Surrogate-model predictions

ML-predicted HSE06 gives Ca on In's site next to Ga on In's site in bixbyite In2O3 [Ia-3] a binding energy (positive if they attract) (between neutral defects) of 0.36 eV.